# Output of a DFT surrogate for possibly hypothetical materials (not first-principles results)

crystal, space group, method, unscreened plasma energy of free electrons [eV]
Sc2CoRu, "Fm-3m, #225", ML-r²SCAN, 4.2